Rough figures, taken from calculations and perturbed at random.

Here the transition level ε(5+/3+) measured from the VBM for the (C_O–N_O) defect complex in ordered Hf0.5Zr0.5O2 (Pc, ordered alloy structure) (remark: C_O–N_O(+5) may not be converged; a level of C_O–N_O may be missing) is given by approximate HSE06 as about 2.95 eV.
Within the approximate r2SCAN approximation, the transition level ε(0/−) measured from the VBM for the (F_O–H_i) defect complex in zircon-type ZrSiO4 takes the value about 5.5 eV.
Going by approximate HSE06, the transition level ε(2+/+) measured from the VBM for the (B_Si–Ti_Hf) defect complex in hafnon (hafnium orthosilicate) (remark: the host may rearrange around B_Si–Ti_Hf(+1); the host may rearrange around B_Si–Ti_Hf(+2)) should be about 0.34 eV.
The approximate PBE0 value of the transition level ε(+/0) measured from the VBM for the (Cl_O–N_O) defect complex in wurtzite zinc(II) oxide is 1.4 eV.
Note on C on O's site next to interstitial H in HfO2 (Pca21): transition level ε(3+/+) measured from the VBM with approximate PBE0 is about 3.04 eV.
For B on Mg's site next to Sc on Mg's site in MgO (Fm-3m), the transition level ε(+/0) measured from the VBM expected from approximate HSE06 is about 5.93 eV.
Approximate r2SCAN | the (Be_B–C_N) defect complex in c-boron nitride | transition level ε(0/−) measured from the VBM | about 0.74 eV
The value we adopt for the approximate r2SCAN transition level ε(2−/4−) measured from the VBM of the (Ga_Al–O_i) defect complex in sapphire (aluminum oxide) (remark: some electrons of Ga_Al–O_i(-4) may be the host's own; Ga_Al–O_i(-4) may not be converged) is 6.86 eV.
If approximate HSE06 is used for the (Al_Hf–S_O) defect complex in baddeleyite-type hafnia (remark: a level of Al_Hf–S_O may be missing), the resulting transition level ε(3+/−) measured from the VBM is 2.5 eV.
We report the approximate HSE06 transition level ε(0/−) measured from the VBM for the (Ta_Hf–Y_Hf) defect complex in ferroelectric orthorhombic hafnia as about 4.6 eV.
When P on Si's site next to a vacancy of Si in HfSiO4 (I41/amd) (remark: P_Si–v_Si(-3) may not be converged; P_Si–v_Si can rearrange into a lower defect) is treated with approximate r2SCAN, the transition level ε(0/3−) measured from the VBM is about 2.3 eV.
The short answer is that the approximate HSE06 transition level ε(2+/+) measured from the VBM for C on Si's site next to F on C's site in 4H-SiC (P63mc) is about 1.59 eV.
With approximate HSE06, the transition level ε(−/3−) measured from the VBM for the (La_Zr–V_O) defect complex in ordered Hf0.5Zr0.5O2 (Pc, ordered alloy structure) is about 5.5 eV.
With exchange and correlation described by approximate r2SCAN, the transition level ε(2+/+) measured from the VBM for the (S_C–Ti_Si) defect complex in 4H-silicon carbide (P6_3mc) is about 1.33 eV.
In approximate r2SCAN, the transition level ε(2+/0) measured from the VBM associated with the (N_O–H_i) defect complex in θ-aluminum oxide is -0.24 eV.
Estimated transition level ε(3+/+) measured from the VBM for W on In's site next to interstitial H in bixbyite In2O3 (Ia-3) (remark: at or just beyond a band edge in HSE06) (approximate HSE06): 2.7 eV.
This section concerns the point defect V_Mo in 2H-molybdenum disulphide (P6_3/mmc), whose transition level ε(−/2−) measured from the VBM in approximate HSE06 is 0.4 eV.
